{"formula": "amorphous Mg-Si-Ti-O-N (cation ratio Mg:Si:Ti = 47:40:13, N/(N+O) = 0.31)", "xc": "ML-hybrid DFT (HSE06)", "remark": "a learned potential made the glass", "predicted Eg including tail states [eV]": 3.52}
{"formula": "RbFr2C3O3F9", "sg": "P-1", "xc": "ML-DFT (r2SCAN)", "valence-band hole effective mass [mₑ]": 39}
{"formula": "tetragonal LaOBr(001)/tetragonal HgCdTe2(001) [zincblende (100)] heterostructure", "xc": "ML-r2SCAN+rVV10 with HSE06 band edges", "VBO (LaOBr − HgCdTe2) [eV]": -2.68}
{"formula": "tetragonal TiAl3(101) on top of tetragonal PbTiO3(100)", "xc": "ML-r2SCAN+rVV10 with HSE06 band edges", "remark": "this method failed a lab check", "ΦBn [eV]": 0.29}